Estimates, from a fitted model

For each compound: ML-estimated Poisson's ratio ν; ML-estimated Debye temperature Θ_D [kelvins]; ML-estimated highest optical phonon frequency [cm⁻¹]
Sc0.97Y0.03Ga4H20N: 0.26 287 2481
AlTiV: 0.29 462 347
BaSe(H2N)2: 0.30 240 2996
OBH5N: 0.27 365 3253
NbO7Tm3: 0.27 435 869
C2NY3: 0.24 480 844
SiC1.017B0.0181Cu0.0009: 0.17 1083 899
Pr2SbPd1.98O0.02 (space group P4/mbm, #127): 0.35 205 177
Zr0.97Ba0.03O2: 0.29 565 744
BaLa2O7Sm2: 0.29 368 610
Ho2O7Zr2: 0.27 516 786
Ga2Nd2O7Sr: 0.27 492 698
CGaNZr3: 0.23 504 600